Estimated by a model fitted to DFT

Calculations on O on C's site next to Y on C's site in 3C-SiC in F-43m with estimated HSE06 (remark: shallow levels aren't counted) yield an ε(0/-) − Ev of 2.18 eV.

Calculations on the Na_Zr-Si_O complex in baddeleyite (ZrO₂) with ML-estimated HSE06 (remark: shallow levels aren't counted) yield an ε(3+/+) − Ev of 2.6 eV.

Calculations on the C_Si-Liᵢ complex in low quartz (SiO₂) with surrogate HSE06 (remark: shallow levels aren't counted) yield an ε(-/2-) − Ev of 7.55 eV.

Calculations on the Mn_Ga-Mnᵢ complex in wurtzite GaN with estimated HSE06 (remark: shallow levels aren't counted) yield an ε(0/-) − Ev of 2.85 eV.

With ML-HSE06, we obtain for the Sr_Hf-Kᵢ complex in monoclinic HfO₂ (remark: shallow levels aren't counted) an ε(2+/+) − Ev of 0.31 eV.

Calculations on B on Mg's site next to Y on Mg's site in MgO in Fm-3m with ML-HSE06 (remark: shallow levels aren't counted) yield an ε(2+/+) − Ev of 5.26 eV.

With surrogate HSE06, we obtain for the Ga_Ca-Te_F complex in alpha-CaF₂ (remark: shallow levels aren't counted) an ε(4+/3+) − Ev of 1.94 eV.

Calculations on the N_B-V_B complex in h-BN in #194 with ML-estimated HSE06 (remark: shallow levels aren't counted) yield an ε(0/-) − Ev of 2.67 eV.